Estimates for ideal, clean interfaces

## bismuth oxytelluride (112) [I4/mmm] on top of gadolinium titanate (100) [Fd-3m]
estimated r²SCAN+rVV10 results
work of separation: 0.96 J m-2

## silver bromide (110) [Fm-3m] on top of gallium nitride (110) [F-43m]
estimated r²SCAN+rVV10 results
work of separation: 0.97 J m-2

## P63/mmc TaS2(0001) on Fm-3m YH2(111)
estimated r²SCAN+rVV10 results
work of separation: 2.07 J m-2

## technetium (0001) [P6_3/mmc] on top of dimolybdenum carbide (010) [Pbcn]
estimated r²SCAN+rVV10 results
work of separation: 5.15 J m-2